Learned estimates of DFT results for possibly hypothetical materials (not first-principles results)

Calculations on manganese incorporated on the gallium sublattice (Mn(Ga)) in ordered In0.5Ga0.5P (space group I-42d, No. 122) (in the growth that favours it most) with ML-r²SCAN with HSE06 band edges (remark: further charges may be stable) yield a formation energy with Fermi level in mid gap of 0.45 eV.

Calculations on hydrogen incorporated on the sulfur sublattice (H(S)) in SiS2 (silicon disulfide) (space group I-42d, No. 122) (in the growth that favours it most) with ML-r²SCAN with HSE06 band edges (remark: further charges may be stable) yield a formation energy with Fermi level in mid gap of 1.73 eV.

Calculations on a phosphorus interstitial (P(i)) in Sr3Si4P6 (space group P21/m, No. 11) (in the growth that favours it most) with ML-r²SCAN+rVV10 with HSE06 band edges (remark: further charges may be stable) yield a formation energy with Fermi level in mid gap of 1.52 eV.

With ML-r²SCAN with HSE06 band edges, we obtain for O vacancy in Sr3WO6 (space group R-3) (in the growth that favours it most) (remark: further charges may be stable) a formation energy with Fermi level in mid gap of -0.35 eV.

With an ML model of the study of a defect (r²SCAN, against HSE06's band edges), we obtain for vanadium incorporated on the titanium sublattice in Y2Ti2O7 (yttrium dititanate) (space group C2/m, No. 12) (remark: further charges may be stable) a defect's formation energy in mid-gap, under the growth that favours it of -0.25 eV.

With ML-r²SCAN with HSE06 band edges, we obtain for an arsenic monovacancy (V(As)) in Fr3Ag3As2 (space group R-3m, No. 166) (in the growth that favours it most) (remark: further charges may be stable) a formation energy with Fermi level in mid gap of 1.23 eV.

With ML-r²SCAN with HSE06 band edges, we obtain for a lithium monovacancy (V(Li)) in LiGeSiP3 (space group Cm, No. 8) (in the growth that favours it most) (remark: further charges may be stable) a formation energy with Fermi level in mid gap of 0.97 eV.

Calculations on the hydrogen interstitial (H(i)) in Cu2Al2TeS3 (space group C2, No. 5) with an ML model of the study of a defect (r²SCAN, against HSE06's band edges) (remark: further charges may be stable) yield a defect's formation energy in mid-gap, under the growth that favours it of 1.65 eV.

Calculations on the cobalt interstitial (Co(i)) in Ga4SnSb2Te (space group I-42m, No. 121) with an ML model of the study of a defect (r²SCAN+rVV10, against HSE06's band edges) (remark: further charges may be stable) yield a defect's formation energy in mid-gap, under the growth that favours it of 2.38 eV.

With ML-r²SCAN with HSE06 band edges, we obtain for N on Sb's site in Hf2Pd2AlSb (space group I-42d) (in the growth that favours it most) (remark: further charges may be stable) a formation energy with Fermi level in mid gap of 5.99 eV.

Calculations on the hydrogen interstitial (H(i)) in BaAl(BO3)F2 (BABF) (space group P-62c, No. 190) (in the growth that favours it most) with ML-r²SCAN with HSE06 band edges (remark: further charges may be stable) yield a formation energy with Fermi level in mid gap of 1.90 eV.

Calculations on oxygen incorporated on the phosphorus sublattice (O(P)) in RuP4 (ruthenium tetraphosphide) (space group P-1, No. 2) (in the growth that favours it most) with ML-r²SCAN with HSE06 band edges (remark: further charges may be stable) yield a formation energy with Fermi level in mid gap of 2.28 eV.